Surrogate-model predictions

Within ML-predicted r²SCAN+rVV10, hexagonal SrPd5(10-10) grown on hexagonal Cd(10-10) is found to have an ideal work of separation (W_sep) of 3.08 J m-2. Within ML-predicted r²SCAN+rVV10, P4/mmm K2PdCl4(001) on P-3m1 SrMg2N2(10-11) is found to have an ideal work of separation (W_sep) of 0.65 J m-2. Pm-3m ErMg(111) on Pbcn W2C(010) was studied in ML-predicted r²SCAN+rVV10, where its ideal work of separation (W_sep) equals 4.16 J m-2. trigonal SrZn2As2(10-11) grown on SiO2(100) (P4_12_12) was studied in ML-predicted r²SCAN+rVV10, where its ideal work of separation (W_sep) equals 1.74 J m-2. Within ML-predicted r²SCAN+rVV10, hexagonal Tb(0001) grown on cubic SrSe(100) (remark: this method failed a lab check: work of separation) is found to have an ideal work of separation (W_sep) of 0.81 J m-2. Within ML-predicted r²SCAN+rVV10, bct In(110) grown on rhombohedral B(01-12) (remark: this method failed a lab check: work of separation) is found to have an ideal work of separation (W_sep) of 2.22 J m-2. tetragonal TiSb2(112) grown on trigonal SnS2(0001) was studied in ML-predicted r²SCAN+rVV10 (remark: this method failed a lab check: work of separation), where its ideal work of separation (W_sep) equals 0.61 J m-2. Within ML-predicted r²SCAN+rVV10, cubic LaS(100) grown on orthorhombic Na2PtO2(010) (remark: this method failed a lab check: work of separation) is found to have an ideal work of separation (W_sep) of 1.01 J m-2.